Within ML-r2SCAN shifted to the HSE06 gap, K4Ag6BaF24 in P1 is found to have an estimated E_onset − Eg of 0.060 eV.
Zn₆Mg₂LaSr₃Ge₈ in P2₁/m, #11 was studied in ML-r2SCAN, where its mean sound velocity vm equals 2.93 km/s.
SrP₂O₆ in P2₁2₁2₁, #19 (at 300 K) was studied in ML-r2SCAN, where its percentage contribution of four-phonon processes to the scattering of heat-carrying phonons equals 15.0.
The (001) surface of SrMo2TeO9 in P4/nmm was studied in ML-r2SCAN, where its offset of occupied surface levels above the VB edge equals 0.118 eV.